Compound  Symmetry  System  Functional  Result
triclinic Sr3Te4Mo2SeO2  P-1  at 300 K  ML-r2SCAN+rVV10  lattice thermal conductivity without isotope scattering 2.3 W m⁻¹ K⁻¹
trigonal Mn4PdIn3  P3  (10-10) surface  ML-r2SCAN+rVV10  E_surf 1.2 J/m²
orthorhombic HfAl2Zn4Cu4Te10Se  Pmn21  (010) surface, from the bulk band edges  ML-DFT-HSE06  E_vac − E_VBM 5.2 eV
triclinic MnFe3Nb2(PO4)6  P1  -  ML-r2SCAN+U  effective hole mass 26 m_e